{"formula": "TaNi2Cu", "sg": "I4/mmm", "xc": "ML-r2SCAN", "absorptive part ε2 of the complex permittivity for 633 nm light": 26.7}
{"formula": "In6IrAg", "sg": "Pm-3", "xc": "ML-r2SCAN", "absorptive part ε2 of the complex permittivity for 633 nm light": 28.2}
{"formula": "Ca3Sn2", "sg": "Fdd2", "xc": "ML-r2SCAN", "absorptive part ε2 of the complex permittivity for 633 nm light": 21.3}
{"formula": "Ni2CaBeN", "sg": "P4/mmm", "xc": "ML-r2SCAN+rVV10", "absorptive part ε2 of the complex permittivity for 633 nm light": 12.4}
{"formula": "Sc8CAs3Pd3", "sg": "R-3m", "xc": "ML-r2SCAN", "absorptive part ε2 of the complex permittivity for 633 nm light": 10.7}
{"formula": "OsRh15As8", "sg": "P-42m", "xc": "ML-r2SCAN", "absorptive part ε2 of the complex permittivity for 633 nm light": 23.3}
{"formula": "SrLa14Y", "sg": "P4/mmm", "xc": "ML-r2SCAN", "absorptive part ε2 of the complex permittivity for 633 nm light": 20.0}
{"formula": "Sr3In18Pt4Au2", "sg": "P4/mmm", "xc": "ML-r2SCAN", "absorptive part ε2 of the complex permittivity for 633 nm light": 21.9}
{"formula": "Sn2Ir3Zn4Bi", "sg": "P-4m2", "xc": "ML-r2SCAN", "absorptive part ε2 of the complex permittivity for 633 nm light": 18.6}
{"formula": "K6Ba9Bi2Sb9", "sg": "P63/mcm", "xc": "ML-r2SCAN+rVV10", "absorptive part ε2 of the complex permittivity for 633 nm light": 4.6}
{"formula": "Ba3Hf2ZrP6", "sg": "C2/m", "xc": "ML-r2SCAN", "absorptive part ε2 of the complex permittivity for 633 nm light": 12.8}
{"formula": "La2MgZnFe2Pd4", "sg": "P4/mmm", "xc": "ML-r2SCAN", "absorptive part ε2 of the complex permittivity for 633 nm light": 18.2}
{"formula": "Sc2Y2Ga15", "sg": "R-3m", "xc": "ML-r2SCAN", "absorptive part ε2 of the complex permittivity for 633 nm light": 34.0}
{"formula": "Ca6Ag5", "sg": "Immm", "xc": "ML-r2SCAN", "absorptive part ε2 of the complex permittivity for 633 nm light": 5.3}
{"formula": "HfMgGa", "sg": "P-62m", "xc": "ML-r2SCAN", "absorptive part ε2 of the complex permittivity for 633 nm light": 25.0}
{"formula": "Ba2Ni2BiAs", "sg": "P-6m2", "xc": "ML-r2SCAN+rVV10", "absorptive part ε2 of the complex permittivity for 633 nm light": 9.2}
{"formula": "Sr2Cu4GaSn3", "sg": "P-4m2", "xc": "ML-r2SCAN", "absorptive part ε2 of the complex permittivity for 633 nm light": 10.9}
{"formula": "TaAuS", "sg": "P-62m", "xc": "ML-r2SCAN", "absorptive part ε2 of the complex permittivity for 633 nm light": 16.5}
{"formula": "LaLuZnNiPd", "sg": "P4/mbm", "xc": "ML-r2SCAN", "absorptive part ε2 of the complex permittivity for 633 nm light": 17.3}
{"formula": "Sr2NdO4", "sg": "I4/mmm", "xc": "ML-r2SCAN", "absorptive part ε2 of the complex permittivity for 633 nm light": 1.2}
{"formula": "Ca3Cu8In3", "sg": "C2/m", "xc": "ML-r2SCAN", "absorptive part ε2 of the complex permittivity for 633 nm light": 12.6}
{"formula": "InAl3", "sg": "P63/mmc", "xc": "ML-r2SCAN", "absorptive part ε2 of the complex permittivity for 633 nm light": 20.2}
{"formula": "Y4GaN3", "sg": "P63/mmc", "xc": "ML-r2SCAN", "absorptive part ε2 of the complex permittivity for 633 nm light": 6.1}
{"formula": "Ca2SmGa6", "sg": "P6/mmm", "xc": "ML-r2SCAN", "absorptive part ε2 of the complex permittivity for 633 nm light": 14.7}